Source of all values: a machine-learned model estimating the named method's output, not calculations or measurements. Some random noise has been added.

Based on surrogate HSE06, the trapping energy (energy released when the neutral cluster binds one more neutral interstitial) for Pd at an interstitial site trapped by a vacancy decorated with two Ge on adjacent substitutional sites in silicon is estimated at 4.1 eV.
Surrogate HSE06 | Na on the Ge sublattice next to Sr substituting for Ge in Ge (Fd-3m) (remark: all defects neutral) | binding energy | about 2.59 eV
If you need the pair binding strength (energy by which the neutral pair lies below its separate neutral constituents) for the nearest-neighbour configuration of Ag on a host lattice site and Cd occupying one Si site in Si, surrogate HSE06 gives about 1.1 eV.
We consider the 1NN complex of interstitial Zn with substitutional La on the Ge site in SiGe, for which the surrogate HSE06 binding energy (drop in energy from two distant neutral defects to one neutral pair) is 2.61 eV.
For N substituting for Ge and Fe occupying one Ge site in adjacent positions in the germanium lattice (remark: all defects neutral), we find the surrogate HSE06 binding energy to be about 1.56 eV.
What does surrogate HSE06 give for the pair dissociation energy (energy needed to split the neutral pair into isolated neutral defects) of one O atom in place of a host Ge atom next to one H atom in an interstitial position in germanium? 2.2 eV.
With surrogate HSE06, the overall binding energy for a single GaNV defect in silicon (remark: all defects neutral) is 3.84 eV.
In this work, the neutral-interstitial binding energy for a vacancy decorated with one Zn on adjacent substitutional sites in Ge (Fd-3m) with interstitial Ti attached at the surrogate HSE06 level is 2.9 eV.
With surrogate HSE06, the trapping energy (energy released when the neutral cluster binds one more neutral interstitial) for the vacancy-centred Sn3V cluster in Ge after capturing the Fe_i defect is 2.2 eV.
Our surrogate HSE06 estimate of the binding energy (separated minus paired, all defects neutral) for the Br-on-Si substitution and an interstitial Li atom side by side in Si is about 0.7 eV.
Method: surrogate HSE06; property: pair binding energy (energy of the isolated neutral defects minus that of the neutral pair); structure: O occupying one Si site and the Cu_i defect on neighbouring sites in silicon; value: 1.5 eV.
With the surrogate HSE06 functional, the pair dissociation energy (energy needed to split the neutral pair into isolated neutral defects) for the nearest-neighbour configuration of the Fe_i defect and an interstitial Mo atom in Si (Fd-3m) works out to 1.36 eV.
For interstitial N held at a vacancy with four Sb on neighbouring lattice sites in Si, we find the surrogate HSE06 trapping energy (energy released when the neutral cluster binds one more neutral interstitial) to be 1.0 eV.
The surrogate HSE06 prediction for the neutral complex binding energy of a single S interstitial next to the O-on-Si substitution in SiGe (F-43m) is about 2.5 eV.
The pair binding energy (energy of the isolated neutral defects minus that of the neutral pair) obtained with surrogate HSE06 for the first-neighbour pair formed by N at an interstitial site and the Mo-on-Ge substitution in germanium is about 2.8 eV.
For the nearest-neighbour pair of Ba substituting for Si and Re at a site normally held by Ge in SiGe, ordered as zinc blende (the real alloy is random), the surrogate HSE06 neutral complex binding energy is 1.7 eV.
If you need the pair binding energy for an extra Ni atom between lattice sites with S at an interstitial site as its nearest neighbour in SiGe, ordered as zinc blende (the real alloy is random) (remark: all defects neutral), surrogate HSE06 gives about 1.3 eV.
